All values below are estimates from a machine-learned model of what the named method would give, not calculations or measurements. Some random noise has been added.

Estimated best-site segregation energy (interface minus semiconductor interior) for interstitial ruthenium at the Si(111) face beneath a layer of ZrMo2 (relaxed from COD 1522745) (remark: an idealized interface) (ML-estimated DFT (r2SCAN)): about -2.21 eV.
Question: For zirconium at an interstitial site at the Pd2As (relaxed from COD 9012381)/Si(001) interface (remark: an idealized interface), what is the interfacial dopant segregation energy in ML-estimated DFT (r2SCAN)? Answer: -1.8 eV.
Note on zinc on a host lattice site at the interface between amorphous Y2O3 and Si(001) (remark: an idealized interface; a learned potential made the glass): segregation energy (best interface site versus semiconductor bulk, negative values favour pile-up) with ML-estimated DFT (r2SCAN) is -0.2 eV.
We consider gallium at a site normally held by Si located at the SiGe(001)/V3Si boundary (remark: an idealized interface), for which the ML-estimated DFT (r2SCAN) interface segregation energy is -1.0 eV.
Our ML-estimated DFT (r2SCAN) estimate of the segregation energy (negative when the best interface site is more stable than a site inside the semiconductor) for one gallium atom in place of a host Si atom at the interface that SiGe(001) forms with MnSi (FeSi type) (remark: an idealized interface) is about -0.7 eV.
Checked the ML-estimated DFT (r2SCAN) bulk-to-interface transfer energy (dopant energy at the best interface site minus that in the semiconductor) for an interface between NbSi2 and Ge(110) containing bismuth at a site normally held by Ge (remark: an idealized interface) and got -1.18 eV.
